Machine-learning estimates, not calculations

Calculations on Cr (100) (Im3̄m) covered by Na (111) (Im3̄m) with estimated r²SCAN+rVV10 yield a work of separation of 1 J/m2.
With estimated r²SCAN+rVV10, we obtain for TiSi₂ (010) (Cmcm) covered by HoMg (100) (Pm3̄m) a work of separation of 3.2 J/m2.
Calculations on P-43m Cu3NbSe4(110) on Amm2 BaTiO3(010) with estimated r²SCAN+rVV10 yield a work of separation of 0.84 J/m2.
Calculations on I4/mcm Ta2Si(112) on P-3m1 SrMg2Bi2(0001) with estimated r²SCAN+rVV10 (remark: this method failed a lab check: work of separation) yield a work of separation of 2.19 J/m2.
Calculations on Pnnm CuSe2(010) on Pm-3m Ba3SnO(100) with estimated r²SCAN+rVV10 yield a work of separation of 2.07 J/m2.
Calculations on YPt₂ (110) (Fd3̄m) covered by TmTl (110) (Pm3̄m) with estimated r²SCAN+rVV10 yield a work of separation of 3.05 J/m2.
Calculations on KLaO₂ (0001) (R3̄m) covered by Tm (0001) (P6₃/mmc) with estimated r²SCAN+rVV10 (remark: this method failed a lab check: work of separation) yield a work of separation of 0.37 J/m2.
With estimated r²SCAN+rVV10, we obtain for ZnAl₂Te₄ (100) (I4̄) covered by CuSe₂ (101) (Pnnm) (remark: this method failed a lab check: work of separation) a work of separation of 0.23 J/m2.
With estimated r²SCAN+rVV10, we obtain for C2/m TaSb2(10-1) on R-3m LaCuO2(01-12) (remark: this method failed a lab check: work of separation) a work of separation of 0.62 J/m2.
Calculations on PdCu₃ (100) (Pm3̄m) covered by Bi₂Ir₂O₇ (100) (Fd3̄m) with estimated r²SCAN+rVV10 yield a work of separation of 1.75 J/m2.
Calculations on PbS (110) (Fm3̄m) covered by TaS₂ (0001) (P6₃/mmc) with estimated r²SCAN+rVV10 (remark: this method failed a lab check: work of separation) yield a work of separation of 0.54 J/m2.
With estimated r²SCAN+rVV10, we obtain for a film of Sb (0001) on Ca-terminated CaTiO₃ (010) (orthorhombic perovskite structure) (remark: this method failed a lab check: a work of adhesion's change between two substrates) a work of separation of 0.4 J/m2.
Calculations on InP (111)A (F4̄3m) covered by RuGa₂ (001) (Fddd) with estimated r²SCAN+rVV10 yield a work of separation of 1.92 J/m2.
With estimated r²SCAN+rVV10, we obtain for LaCuOS (001) (P4/nmm) covered by CuSe₂ (101) (Pnnm) (remark: this method failed a lab check: work of separation) a work of separation of 0.99 J/m2.
With estimated r²SCAN+rVV10, we obtain for B₆As (0001) (R3̄m) covered by Be₂C (111) (Fm3̄m) a work of separation of 1.7 J/m2.
With estimated r²SCAN+rVV10, we obtain for AgScSe₂ (0001) (P3̄m1) covered by Au (100) (Fm3̄m) (remark: this method failed a lab check: work of separation) a work of separation of 1.44 J/m2.
Calculations on Cmcm ZrSi2(010) on P63/mmc Lu(10-10) with estimated r²SCAN+rVV10 yield a work of separation of 3.56 J/m2.
Calculations on Tl₂PtCl₆ (111) (Fm3̄m) covered by Ti₂N (110) (P4₂/mnm) with estimated r²SCAN+rVV10 (remark: this method failed a lab check: work of separation) yield a work of separation of 2.74 J/m2.
Calculations on RbTbSe₂ (0001) (R3̄m) covered by Au (100) (Fm3̄m) with estimated r²SCAN+rVV10 (remark: this method failed a lab check: work of separation) yield a work of separation of 0.47 J/m2.
With estimated r²SCAN+rVV10, we obtain for MoP (101̄1) (P6̄m2) covered by Bi₄Se₃ (0001) (R3̄m) a work of separation of 1.2 J/m2.
With estimated r²SCAN+rVV10, we obtain for TiW (100) (Fd3̄m) [bcc (100)] covered by Be (0001) (P6₃/mmc) a work of separation of 3.54 J/m2.
Calculations on HfZrO₄ (101) (P1̄) [baddeleyite (-101)] covered by Sr₃SnO (100) (Pm3̄m) with estimated r²SCAN+rVV10 (remark: this method failed a lab check: work of separation) yield a work of separation of 1.37 J/m2.
With estimated r²SCAN+rVV10, we obtain for Pm-3n Nb3Ge(100) on C2/c Ba2ZnO3(001) (remark: this method failed a lab check: work of separation) a work of separation of 1.67 J/m2.
With estimated r²SCAN+rVV10, we obtain for Rh (100) (Fm3̄m) covered by TiGa₃ (101) (I4/mmm) a work of separation of 4.7 J/m2.
Calculations on CdSe (111)A (F4̄3m) covered by TiTc (111) (Pm3̄m) with estimated r²SCAN+rVV10 (remark: this method failed a lab check: work of separation) yield a work of separation of 2.6 J/m2.
With estimated r²SCAN+rVV10, we obtain for Nb (100) (Im3̄m) covered by Nb₃Sn (100) (Pm3̄n) a work of separation of 4.23 J/m2.
Calculations on Ca₄P₂O (001) (I4/mmm) covered by TaB₂ (0001) (P6/mmm) with estimated r²SCAN+rVV10 (remark: this method failed a lab check: work of separation) yield a work of separation of 1.44 J/m2.
Calculations on I4/mmm ZrH2(112) on P4/mmm CoPt(100) with estimated r²SCAN+rVV10 yield a work of separation of 3.32 J/m2.
With estimated r²SCAN+rVV10, we obtain for NiSb₂ (010) (Pnnm) covered by CuSe₂ (001) (Pnnm) a work of separation of 0.95 J/m2.
Calculations on SrCaSi (001) (Pnma) covered by Hf (101̄1) (P6₃/mmc) with estimated r²SCAN+rVV10 (remark: this method failed a lab check: work of separation) yield a work of separation of 1.84 J/m2.
With estimated r²SCAN+rVV10, we obtain for Fm-3m Pd(111) on P-6m2 ZrTe(10-11) a work of separation of 3.68 J/m2.
Calculations on Fd-3m NdPt2(111) on Fm-3m BaO(100) with estimated r²SCAN+rVV10 (remark: this method failed a lab check: work of separation) yield a work of separation of 1.31 J/m2.